Surrogate-model predictions

With ML-predicted DFT-HSE06, we obtain for a Zn atom occupying an Al lattice site next to an interstitial vanadium atom in w-aluminum nitride a complex binding energy for Zn_{Al}[-1] + vanadium_{i}[0] ⇌ (Zn_{Al}–vanadium_{i})[-1] (energy released on pairing) of 0.45 eV.
Calculations on the 1NN complex of the Be_Al substitutional defect with one N atom in place of a host O atom in corundum (Al2O3) with ML-HSE06 yield an association energy for Be_Al(+1) + N_O(+3) → Be_Al–N_O(+4) of 2.56 eV.
With surrogate HSE06, we obtain for Si on Ge's site next to interstitial Cl in diamond-cubic Ge (Fd-3m) a pair binding energy (Si_Ge(0) + Cl_i(+1) → Si_Ge–Cl_i(+1)) of 0.28 eV.
With surrogate HSE06, we obtain for Fe replacing a Ga atom paired with Ta substituting for Ga in wurtzite GaN (P63mc) a binding energy at E_F = mid-gap of 0.11 eV.
With estimated HSE06, we obtain for a N_i interstitial paired with a Ni_i interstitial in HfO2 (Pca21) a binding energy of the neutral pair of 1.44 eV.
With surrogate HSE06, we obtain for a nearest-neighbor pair of interstitial fluorine and a bismuth atom occupying a carbon site in 4H-SiC a binding energy for all-neutral constituents of 3.88 eV.
Calculations on one Be atom in an interstitial position in the first coordination shell of the Sr_Ti substitutional defect in anatase TiO2 (I41/amd) with ML-predicted HSE06 yield a binding energy (positive if they attract) (Sr_Ti(0) + Be_i(+2) → Sr_Ti–Be_i(+2)) of 0.09 eV.
Calculations on Ga on Si's site next to interstitial N in Si-I with ML-HSE06 yield a pair binding energy (Ga_Si(-1) + N_i(+1) → Ga_Si–N_i(0)) of 0.93 eV.